Estimated by a model fitted to DFT

crystal & space group & case & theory & remark & result \\
\hline
rutile SnO2 & P42/mnm & Mn on Sn's site next to interstitial Cu & ML-HSE06 & shallow levels aren't counted & transition level above valence band (+2/+1) 1.46 eV \\
C & Fd-3m & Sb on C's site next to Se on C's site & ML-estimated HSE06 & shallow levels aren't counted & transition level below conduction band (0/-1) 0.19 eV \\
3C-carborundum & - & vacancy-assisted diffusion of substitutional tantalum on silicon sites, q = -1 & estimated HSE06 & - & migration barrier 4.64 eV \\
diamond cubic elemental silicon & - & complex of a selenium substitutional and a titanium substitutional & surrogate HSE06 & shallow levels aren't counted & transition level above valence band (+1/0) 0.75 eV \\
α-quartz SiO2 & P3221 & Zn on Si's site next to interstitial Na & ML-estimated HSE06 & shallow levels aren't counted & transition level above valence band (+1/0) 0.77 eV \\
hexagonal La2O3 & P-3m1 & Be on La's site next to F on O's site & ML-HSE06 & - & binding energy (positive if they attract) (Fermi level at the conduction band's bottom) 0.38 eV \\
zinc-blende indium(III) phosphide & - & complex of a boron-for-indium substitution and an yttrium-for-indium substitution & ML-predicted HSE06 & - & binding energy (positive if they attract) (between neutral defects) 0.12 eV \\
zinc-blende SiGe & F-43m & Cu on Si's site next to Ga on Si's site, an ordered alloy & ML-predicted HSE06 & shallow levels aren't counted & transition level above valence band (-2/-3) 0.89 eV \\
wurtzite aluminium nitride & P6$_3$mc, #186 & complex of the lithium interstitial and a nitrogen interstitial & estimated HSE06 & shallow levels aren't counted & transition level above valence band (+1/0) 1.88 eV \\
baddeleyite-type hafnium dioxide & - & complex of a boron-for-hafnium substitution and a calcium-for-hafnium substitution & ML-predicted HSE06 & - & binding energy (positive if they attract) (between neutral defects) 1.54 eV \\
cubic scandium(III) oxide & Ia-3, #206 & complex of a selenium-for-oxygen substitution and a strontium-for-scandium substitution & ML-estimated HSE06 & - & binding energy (positive if they attract) (Se_O(+2) + Sr_Sc(-1) → Se_O–Sr_Sc(+1)) 0.91 eV \\
rhombohedral LaAlO3 & R-3c & Mn on La's site next to N on O's site & estimated HSE06 & - & binding energy (positive if they attract) (between neutral defects) 0.73 eV \\
β-Ga2O3 & C2/m & Y on Ga's site next to a vacancy of O & ML-predicted HSE06 & shallow levels aren't counted & transition level below conduction band (+2/0) 1.31 eV \\
monoclinic zirconium oxide & P2$_1$/c, #14 & complex of a chlorine-for-oxygen substitution and a tungsten-for-zirconium substitution & ML-estimated HSE06 & - & binding energy (positive if they attract) (between neutral defects) 0.87 eV \\
zinc-blende gallium(III) arsenide & F-43m, #216 & complex of a copper-for-gallium substitution and the beryllium interstitial & ML-HSE06 & - & binding energy (positive if they attract) (Fermi level at the conduction band's bottom) 1.27 eV \\
sapphire (aluminium oxide) & - & complex of a hafnium-for-aluminum substitution and the nitrogen interstitial & ML-predicted HSE06 & - & binding energy (positive if they attract) (Fermi level at mid-gap) 1.5 eV \\
ZrSiO4 & I41/amd & Y on Si's site next to Zn on Si's site & ML-estimated HSE06 & shallow levels aren't counted & transition level above valence band (+2/+1) 0.14 eV \\
wurtzite zinc(II) oxide & - & complex of a calcium-for-zinc substitution and the beryllium interstitial & ML-predicted HSE06 & - & binding energy (positive if they attract) (Fermi level at the valence band's top) 0.21 eV \\
zinc-blende ZnS & - & complex of a zirconium-for-zinc substitution and the potassium interstitial & estimated HSE06 & - & binding energy (positive if they attract) (Zr_Zn(0) + K_i(+1) → Zr_Zn–K_i(+1)) 0.38 eV \\
hexagonal germanium oxide & - & complex of a sulfur-for-oxygen substitution and the nitrogen interstitial & surrogate HSE06 & shallow levels aren't counted & transition level below conduction band (+1/0) 2.45 eV \\
beta-Si3N4 & P63/m & As on N's site next to B on Si's site & ML-estimated HSE06 & - & binding energy (positive if they attract) (As_N(+1) + B_Si(-1) → As_N–B_Si(0)) 2.01 eV \\
diamond-cubic germanium & Fd-3m, #227 & complex of a sodium substitutional and a zinc substitutional & ML-HSE06 & - & binding energy (positive if they attract) (Na_Ge(+1) + Zn_Ge(-2) → Na_Ge–Zn_Ge(-1)) 1.32 eV \\
B3 aluminium arsenide & - & complex of the potassium interstitial and the manganese interstitial & ML-estimated HSE06 & - & binding energy (positive if they attract) (Fermi level at the valence band's top) -0.54 eV \\
Ta & Im-3m & S migration by the vacancy mechanism, bcc, on Ta's site, paired with a vacancy of Ta & surrogate r2SCAN & - & migration barrier 1.06 eV \\